Calculated results with some random noise added

m-hafnium(IV) oxide, In(Hf)–Sc(Hf) | approximate HSE06 hybrid DFT | charge-state transition level (0/-1) referenced to the VBM 0.36 eV